Surrogate-model predictions

According to estimated r²SCAN+rVV10, P4/mmm PdHg(101) on P42/mnm MgF2(100) (remark: this method failed a lab check: work of separation) has a work of separation of 0.29 J/m².

At the estimated r²SCAN+rVV10 level, B2 ErMg(111)/orthorhombic ScGe2(010) shows a work of separation of 2.78 J/m².

At the estimated r²SCAN+rVV10 level, Pm-3m ScPd3(100) on I4/mcm KN3(112) (remark: this method failed a lab check: work of separation) shows a work of separation of 0.77 J/m².

According to estimated r²SCAN+rVV10, P63/mmc Ru(10-11) on Pm-3m CuAu3(110) has a work of separation of 3.49 J/m².

According to estimated r²SCAN+rVV10, tetragonal ZnGa2Se4(100)/tetragonal ZnGa2S4(100) has a work of separation of 1.49 J/m².

At the estimated r²SCAN+rVV10 level, P63/mmc NbSe2(0001) on F-43m AlSb(111)B (remark: this method failed a lab check: work of separation) shows a work of separation of 0.5 J/m².

According to estimated r²SCAN+rVV10, tetragonal Nb5Se4(110)/hexagonal WSe2(0001) (remark: this method failed a lab check: work of separation) has a work of separation of 0.29 J/m².

According to estimated r²SCAN+rVV10, rhombohedral MoB2(10-14)/B2 HoMg(100) has a work of separation of 3.25 J/m².

According to estimated r²SCAN+rVV10, orthorhombic Cu2SnTe3(010)/cubic FeNi3(110) has a work of separation of 2.34 J/m².

At the estimated r²SCAN+rVV10 level, cubic TiIr3(110)/A15 Nb3Au(110) shows a work of separation of 6.51 J/m².

According to estimated r²SCAN+rVV10, orthorhombic ScGe(010)/cubic V3Sb(110) has a work of separation of 3.43 J/m².

At the estimated r²SCAN+rVV10 level, HfN(001) with a CuAu(101) overlayer (remark: this method has passed no lab check, and failed one on pairs that react) shows a work of separation of 2.74 J/m².